Estimated by a model fitted to DFT

Formula  Theory  Remark  Work of separation [J/m²]
Mg(0001)/Pr$_{2}$O$_{2}$Te(103) stack  surrogate r2SCAN+rVV10  this method failed a lab check: work of separation  0.8